{"formula": "Al4Hf3O12", "sg": "R-3, rhombohedral", "xc": "ML-r²SCAN", "density [g/cm³]": 7.3}
{"formula": "Si5Ni2", "sg": "C2/m, monoclinic", "xc": "ML-r²SCAN", "size of the spin polarisation at Fermi level [%]": 2}
{"formula": "Ba3Y4O9", "sg": "R32, rhombohedral", "xc": "ML-r²SCAN", "electronic polarisability [Å³ per formula unit]": 31}
{"formula": "RbInBr4", "sg": "I-4, tetragonal", "xc": "ML-r²SCAN+rVV10", "hole density of states mass [m_e]": 8}